Estimated by a model fitted to DFT

Formula & Method & Remark & Result \\
\hline
cubic ScPt(110)/bcc Mo(100) & ML-r²SCAN+rVV10 & - & work per unit area to separate the interface into two free surfaces 3.64 J/m^2 \\
trigonal Ta2C(10-10)/monoclinic Ba2Bi2O5(100) & ML-r²SCAN+rVV10 & this method failed a lab check: work of separation & work per unit area to separate the interface into two free surfaces 2.25 J/m^2 \\
rhombohedral Bi(01-15)/tetragonal Ba2ZrO4(001) & ML-r²SCAN+rVV10 & this method failed a lab check: work of separation & work per unit area to separate the interface into two free surfaces 0.41 J/m^2 \\
cubic BaF2(111)/β-Zr2N2S(0001) & ML-r²SCAN+rVV10 & - & work per unit area to separate the interface into two free surfaces 0.55 J/m^2 \\
hexagonal Ti2GaC(0001)/hexagonal Ta2GaC(0001) & ML-r²SCAN+rVV10 & - & work per unit area to separate the interface into two free surfaces 5.58 J/m^2 \\
cubic TiC(100)/hexagonal MoC(10-10) & ML-r²SCAN+rVV10 & - & work per unit area to separate the interface into two free surfaces 3.42 J/m^2 \\
hexagonal TaSi2(0001)/hexagonal CdSe(0001)A & ML-r²SCAN+rVV10 & this method failed a lab check: work of separation & work per unit area to separate the interface into two free surfaces 1.22 J/m^2 \\
hexagonal YGa2(10-11)/anti-ThCr2Si2-type Gd2BiO2(101) & ML-r²SCAN+rVV10 & - & work per unit area to separate the interface into two free surfaces 1.35 J/m^2 \\
cubic MgPd(111)/cubic Ar(100) & ML-r²SCAN+rVV10 & this method failed a lab check: work of separation & work per unit area to separate the interface into two free surfaces 0.19 J/m^2 \\
cubic Mo3Ga(110)/orthorhombic Ag2BaSnSe4(001) & ML-r²SCAN+rVV10 & this method failed a lab check: work of separation & work per unit area to separate the interface into two free surfaces 2.62 J/m^2 \\
rhombohedral MgTiO3(0001)/orthorhombic SrCO3(100) & ML-r²SCAN+rVV10 & - & work per unit area to separate the interface into two free surfaces 1.23 J/m^2 \\
β-PbF2(110)/ferroelectric orthorhombic HfO2(110) & ML-r²SCAN+rVV10 & - & work per unit area to separate the interface into two free surfaces 1.49 J/m^2 \\
P42/m PdS(101) on P63/mmc GaSe(0001) & ML-r²SCAN+rVV10 & - & work per unit area to separate the interface into two free surfaces 0.32 J/m^2 \\
tetragonal HfH2(101)/orthorhombic InPO4(001) & ML-r²SCAN+rVV10 & this method failed a lab check: work of separation & work per unit area to separate the interface into two free surfaces 2.1 J/m^2 \\
cubic AgCl(110)/cubic KHgF3(110) & ML-r²SCAN+rVV10 & - & work per unit area to separate the interface into two free surfaces 0.56 J/m^2 \\
bcc W(111)/fcc Cu(100) & ML-r²SCAN+rVV10 & - & work per unit area to separate the interface into two free surfaces 3.83 J/m^2 \\
C15 HfMo2(100)/monoclinic Ni3Sn4(20-1) & ML-r²SCAN+rVV10 & - & work per unit area to separate the interface into two free surfaces 3.8 J/m^2 \\
rhombohedral PdCoO2(01-12)/rhombohedral Sb(0001) & ML-r²SCAN+rVV10 & - & work per unit area to separate the interface into two free surfaces 0.84 J/m^2 \\
hexagonal Nb4AlC3(0001)/TiO2(112) [I41/amd] & ML-r²SCAN+rVV10 & this method failed a lab check: work of separation & work per unit area to separate the interface into two free surfaces 2.21 J/m^2 \\
monoclinic TaSb2(20-1)/trigonal GeO2(01-11) & ML-r²SCAN+rVV10 & this method failed a lab check: work of separation & work per unit area to separate the interface into two free surfaces 1.37 J/m^2 \\
monoclinic Hf2Te(001)/tetragonal Ba3SiO5(001) & ML-r²SCAN+rVV10 & this method failed a lab check: work of separation & work per unit area to separate the interface into two free surfaces 1.27 J/m^2 \\
antiperovskite Ti3InN(100)/hexagonal Mg(0001) & ML-r²SCAN+rVV10 & - & work per unit area to separate the interface into two free surfaces 2.03 J/m^2 \\
Nb(110) on ReB2(11−20) (rhenium diboride type) & ML-r²SCAN+rVV10 & this method has passed no lab check, and failed one on pairs that react & reversible work per unit area to separate the interface into two free surfaces 5.31 J/m^2 \\
cubic LaRh2(110)/rhombohedral ZnPtF6(01-12) & ML-r²SCAN+rVV10 & this method failed a lab check: work of separation & work per unit area to separate the interface into two free surfaces 4.26 J/m^2 \\